compound  symmetry  system  theory  E_surf [J/m2]
LiNd(CN2)2  Pbcn  (011) surface plane  ML-DFT (r2SCAN)  0.55
SrRuGe3  I4mm  (103) surface  ML-DFT (r2SCAN)  1.03
Li4Sc3Zr7Ir8Cu3In6Sb4  P2  (10-1) surface plane  ML-DFT (r2SCAN)  1.59
Ca2Si  P-62m  (10-11) surface  ML-DFT (r2SCAN)  0.80